Formula, Space group, Theory, Remark, Result
Y8Ge2O5F22, P3m1, ML-r²SCAN, -, mean phonon frequency 302 cm-1
ZnCdAs4, P41, ML-r²SCAN, -, vibrational free energy (1000 K) -424 meV/atom
CrTa3Ca3N8, R-3m, ML-r²SCAN, -, states at Fermi level 0.131 per eV per atom
thallium borohydride, P42/nmc, ML-r²SCAN, -, total infrared intensity 2970 km/mol
Ca3MnFeSiBiO11, P21/c, ML-r2SCAN+U, -, gap slope with pressure 6 meV/GPa
Fe3Sc3GeP2, P-62m, ML-r²SCAN, -, bulk over shear modulus 1.48
MgCaO2, R-3m, ML-r2SCAN+rVV10 and r2SCAN, -, strongest infrared line's intensity 1456 km/mol
CrBiO4, Cmmm, ML-r²SCAN, -, widest phonon gap 10 cm-1
TmTl(111) (Pm-3m)/niobium phosphide (101) (I41md) interface, -, ML-r2SCAN+rVV10, -, contact potential -1.53 eV
Ca3Na3SbAs2, P-62m, ML-r2SCAN+rVV10, -, density 3.36 g/cm³
KNaBi2Ti4O12, Amm2, ML-r²SCAN, -, net magnetic moment 0.000 μB per atom
"BaAg5(0001) (P6/mmm)/beryllium selenide (110) (F-43m), coincidence cell 2", -, ML-r2SCAN+rVV10 with HSE06 band edges, this method failed a lab check, hole barrier 1.86 eV
SrSiN2, Pna21, ML-r²SCAN, -, highest phonon frequency 1029 cm-1
AlCsK2H6, R-3m, ML-r²SCAN, -, electron polaron binding 143 meV
Sr2SiO3Cl2, I4/m, ML-r²SCAN, -, hole Frohlich coupling 11.2
K2SrAs4O12, I-4, ML-r²SCAN, -, largest thickness coupling k2 1.25 %